Estimated by a model fitted to DFT

Formula  Space group  Case  Functional  Remark  Result
BAs  F-43m  Ge_B–V_B pair in the +2 charge state, zinc-blende  ML-r2SCAN  -  migration barrier 4.19 eV
Cu2O  Pn-3m  hafnium migration by the interstitial mechanism, cuprite, charge +4  estimated r2SCAN  -  migration enthalpy 1.07 eV
B4 ZnO  -  Ga on the Zn site paired with Sn on the Zn site  ML-predicted HSE06  shallow levels aren't counted  transition level below conduction band (+2/+1) 0.44 eV
HfO2  Pca21  nearest-neighbor pair of substitutional W on the Hf sublattice and B replacing a Hf atom  ML-estimated HSE06  -  pair binding energy at total charge +2 0.69 eV
wurtzite AlN  -  first-neighbour pair formed by Ga at a site normally held by Al and one Fe atom in place of a host Al atom  ML-estimated HSE06  shallow levels aren't counted  +1/0 level, VBM-referenced 0.44 eV
wurtzite GaN  -  H_i-Na_i complex  estimated HSE06  -  complex binding energy with E_F at the valence band's top -0.22 eV
zinc-blende GaAs  -  zinc on the gallium site paired with a F_i interstitial  estimated HSE06  -  binding energy (positive if they attract) (Fermi level at the conduction band's bottom) -0.35 eV
Si2N2O  Cmc21  In at a site normally held by Si directly beside a single Te atom replacing N  estimated HSE06  shallow levels aren't counted  ε(0/-2) measured down from the conduction band edge 1 eV